According to ML-r²SCAN, AgAlGeO4 (R3c) has a K0 of 55 GPa.
According to ML-r2SCAN+rVV10, Cs2Ce2PuSe6 (C2/m) has a K0 of 27 GPa.
At the ML-r²SCAN level, Tb2Zn5Co8Ge5 (P-3m1) shows a K0 of 126 GPa.
At the ML-r²SCAN level, Cu3Hf8O10Zr (R3m) shows a K0 of 196 GPa.
According to ML-r²SCAN, Hf2N3Ti (P-3m1) has a K0 of 278 GPa.
At the ML-r²SCAN level, BaSr3N2O (I4mm) shows a K0 of 61 GPa.
According to ML-r²SCAN, Cu2La2Zn (C2/c) has a K0 of 60 GPa.
At the ML-r²SCAN level, Ba5LaAu4 (C2/m) shows a K0 of 20 GPa.
According to ML-r2SCAN+U, LuMnO3 (Pnma) has a K0 of 184 GPa.
According to ML-r²SCAN, Rh2ScSi2 (I4/mmm) has a K0 of 178 GPa.
According to ML-r²SCAN, Fe13Co2As5 (Pnma) has a K0 of 137 GPa.
At the ML-r2SCAN+rVV10 level, In7SiAg7Se15 (I-42d) shows a K0 of 50 GPa.
According to ML-r²SCAN, InS2Sc (R3m) has a K0 of 44 GPa.
At the ML-r²SCAN level, AlCaSbTe (R3m) shows a K0 of 41 GPa.
According to ML-r²SCAN, LaNi4Sc (Cmmm) has a K0 of 120 GPa.
According to ML-r²SCAN, Ga3IrTa6 (Amm2) has a K0 of 213 GPa.